Properties predicted by machine learning for real and hypothetical materials

non-crystalline Si–Ta–O–N (19.7 at.% Si, 12.6 at.% Ta, 60.9 at.% O and 6.8 at.% N) was studied in ML-DFT (r2SCAN) (remark: a learned potential made the glass), where its predicted band gap including tail states equals 3.06 eV. A Gd(Os) center in Al6OsFe8Si9 [P-1, no. 2] was studied in ML-DD-RSH-CAM (remark: further charges may be stable; 4f levels left out), where its donor level (+1/0) above Ev equals 0.40 eV. Within ML-DFT (r2SCAN), Zn2AsN3 [Cmc21] (at 300 K) is found to have a lattice contribution to thermal conductivity in the isotopically pure limit of 39 W/m-K. Within ML-hybrid DFT (HSE06), Zn6CdO7 [R3, no. 146] is found to have a predicted band gap of 2.09 eV.